# Predictions of a model fitted to DFT for possibly hypothetical materials

With ML-r2SCAN, we obtain for a film of crystalline Ti₃Al on amorphous ZrO₂, interfacial oxygen 2 nm⁻² (remark: a learned potential made the glass) an unrelaxed interfacial separation energy per unit area of 4.44 J/m^2.